formula	symmetry	system	method	remark	result
non-crystalline Zr0.64Te0.22Ti0.08Si0.06O2	-	-	ML-r2SCAN+rVV10	a learned potential made the glass	density ρ 5.14 g/cc
Fm-3m Al(110) on I4/mmm Ca2ZnN2(001)	-	-	ML-r2SCAN+rVV10 with HSE06 band edges	this method failed a lab check	electron injection barrier 0.40 eV
Sc3Mn	Immm	(103) surface	ML-DFT (r2SCAN)	-	work function Φ 3.26 eV
Al3Zr/amorphous ZrO2 interface	-	-	ML-DFT (r2SCAN)	a learned potential made the glass; this method failed a lab check	eWF 3.69 eV